# Surrogate-model predictions for real and hypothetical materials

ML-r²SCAN run on cadmium cobalt nitride CdCo2N4 (I4/mmm, no. 139), (110)-oriented surface finished: work function Φ = 4.16 eV